Task: estimate the ML-HSE result for a (100)-oriented surface of BaSr$_{7}$Ag$_{16}$Te$_{16}$ [Pnma] (from the bulk band edges).
Answer: valence band maximum below the vacuum level 4.7 eV

Q: What does ML-r²SCAN give for an AuRe gate electrode on a-HfO$_{2}$ (remark: a learned potential made the glass)?
A: The unrelaxed W$_{ad}$ is 0.6 J/m².